compound & space group & method & result \\
\hline
trigonal H$_6$Li$_2$O$_6$Pd & P$\bar{3}$ & ML-r2SCAN+rVV10 & hole mass 3.5 m_0 \\
Li3Sb17S27 & P1 & ML-r2SCAN+rVV10 & hole mass 2.30 m_0 \\
monoclinic S$_4$Si$_3$ & C2 & ML-r2SCAN+rVV10 & hole mass 1.05 m_0 \\
cubic F$_3$NiRb & Pm$\bar{3}$m & ML-r2SCAN+U & hole mass 8.7 m_0 \\
orthorhombic F$_5$MgRbTl$_2$ & Immm & ML-r2SCAN & hole mass 1.95 m_0 \\
monoclinic Br$_5$Li$_3$Na$_2$ & C2/m & ML-r2SCAN+rVV10 & hole mass 1.96 m_0 \\
orthorhombic H$_2$InN$_7$O$_4$V$_2$ & P2$_1$2$_1$2$_1$ & ML-r2SCAN+rVV10 & hole mass 6.9 m_0 \\
tetragonal Cl$_5$Fr$_2$NbSe & I4mm & ML-r2SCAN+rVV10 & hole mass 2.28 m_0 \\
monoclinic Cd$_5$Cl$_{24}$Ge$_5$MgSr & C2/m & ML-r2SCAN+rVV10 & hole mass 2.33 m_0 \\
monoclinic Gd$_2$O$_6$S & C2/c & ML-r2SCAN & hole mass 3.5 m_0 \\
monoclinic La$_2$Li$_2$O$_{11}$Rb$_2$Zn$_6$ & P2$_1$/c & ML-r2SCAN+rVV10, without spin-orbit coupling, averaged at 300 K, over all directions & average hole effective mass 3.3 m_0 \\
orthorhombic NaO$_6$ScSe$_2$ & Pnma & ML-r2SCAN & hole mass 2.50 m_0 \\
Be2(LaO3)F & R-3c & ML-r2SCAN & hole mass 1.59 m_0 \\
triclinic Ag$_2$Br$_8$CaPb & P$\bar{1}$ & ML-r2SCAN+rVV10 & hole mass 2.20 m_0 \\
GdPtAsO6 & C2/c & ML-r2SCAN & hole mass 3.9 m_0 \\
monoclinic As$_6$Ba$_3$Sn$_4$ & P2$_1$/m & ML-r2SCAN+rVV10 & hole mass 0.72 m_0 \\
triclinic HgO$_{16}$P$_4$Sn$_2$Sr$_2$Zn$_2$ & P1 & ML-r2SCAN & hole mass 2.79 m_0 \\
monoclinic Br$_6$IrSb & C2 & ML-r2SCAN+rVV10 & hole mass 1.89 m_0 \\
tetragonal Ba$_3$MgO$_{13}$Pr$_2$Sc$_4$ & I4/mmm & ML-r2SCAN & hole mass 2.08 m_0 \\
monoclinic GaO$_6$RuSn$_2$ & P2$_1$/c & ML-r2SCAN+U & hole mass 3.4 m_0 \\
orthorhombic GeInS$_{21}$Sn$_2$Y$_9$ & Pca2$_1$ & ML-r2SCAN & hole mass 3.14 m_0 \\
monoclinic As$_{21}$Ga$_{24}$Mg$_6$Sb$_7$ & C2 & ML-r2SCAN & hole mass 0.47 m_0 \\
rhombohedral Mn$_2$Na$_4$O$_{12}$SeTe & R3 & ML-r2SCAN & hole mass 17.2 m_0 \\
triclinic C$_7$H$_7$NO$_6$Sr & P$\bar{1}$ & ML-r2SCAN & hole mass 10.0 m_0 \\